Values estimated by a neural network for known or invented materials:

ML-r2SCAN+rVV10 run on Ta(110)/CaCO3(10−14) (remark: this method failed a lab check) finished: work of separation = 0.95 J m-2
ML-r2SCAN+rVV10 run on Cd(0001) on IrO2(100) (rutile structure) (remark: this method failed a lab check) finished: work of separation = 1.94 J m-2
ML-r2SCAN+rVV10 run on Os(0001)/Ti-terminated Ti3AlC2(0001) (remark: this method failed a lab check) finished: work of separation = 5.91 J m-2
ML-r2SCAN+rVV10 run on Pt(111)/BaF2(111) (remark: this method failed a lab check) finished: work of separation = 0.57 J m-2
ML-r2SCAN+rVV10 run on Rh(001)/InTaO4(010) (remark: this method failed a lab check) finished: work of separation = 1.73 J m-2
ML-r2SCAN+rVV10 run on Cu(111)/O-terminated PdCoO2(0001) (remark: this method failed a lab check) finished: work of separation = 2.89 J m-2
ML-r2SCAN+rVV10 run on TiAl(101) on Ni2Si(100) (Co2Si structure) (remark: this method failed a lab check) finished: work of separation = 3.87 J m-2
ML-r2SCAN+rVV10 run on In(101)/WC-terminated W2C(110) (remark: this method failed a lab check) finished: work of separation = 2.44 J m-2
ML-r2SCAN+rVV10 run on Re(0001)/TiC(001) (remark: this method failed a lab check) finished: work of separation = 3.80 J m-2
ML-r2SCAN+rVV10 run on Rh(111)/B-terminated Mo2B(001) (remark: this method failed a lab check) finished: work of separation = 5.03 J m-2
ML-r2SCAN+rVV10 run on Ba(110) on ZnO(11−20) (wurtzite structure) (remark: this method failed a lab check) finished: work of separation = 1.62 J m-2
ML-r2SCAN+rVV10 run on Cu3Au(111)/TaSi2(10−11) (remark: this method failed a lab check) finished: work of separation = 2.98 J m-2
ML-r2SCAN+rVV10 run on Cu3Au(111)/W2C(111) (remark: this method failed a lab check) finished: work of separation = 3.04 J m-2
ML-r2SCAN+rVV10 run on Rh(001) on SrF2(110) (fluorite structure) (remark: this method failed a lab check) finished: work of separation = 0.64 J m-2
ML-r2SCAN+rVV10 run on Al(001)/tetragonal zirconia-structured ZrO2(101) (remark: this method failed a lab check) finished: work of separation = 1.06 J m-2
ML-r2SCAN+rVV10 run on Cu(001)/Mo5Si3(101) (remark: this method failed a lab check) finished: work of separation = 3.55 J m-2